Surrogate-model predictions

formula, system, method, binding energy for all-neutral constituents [eV]
hexagonal La2O3, H at an interstitial site and an extra Li atom between lattice sites side by side, ML-HSE06, 3.63